Estimates, from a fitted model

# ML-estimated band gap [electron-volts]; ML-estimated thermal expansion coefficient [10⁻⁶ K⁻¹]; ML-estimated heat conductivity [W/(m K)]; ML-estimated atomic volume Ω [Å³ per atom]
LiY(Te2O5)2 is 4.0, 16.7, 1.17, 15.40
Na3As3Au2S12 is 2.0, 23.8, 1.07, 23.6
K5Ge4FeSe12 is 1.8, 22.3, 0.84, 29.2
Ba0.96Sr0.04Cu2SiSe4 is 2.6, 12.6, 0.68, 24.3
Zn2ScInS5 is 2.6, 10.3, 2.35, 21.2
MnH2N is 3.1, 17.4, 7.0, 9.16
TaTlSe3 [Pnma, #62] is 0.46, 15.2, 0.64, 25.6
Na4Sm8Te9Se5 is 1.5, 15.4, 0.99, 30.9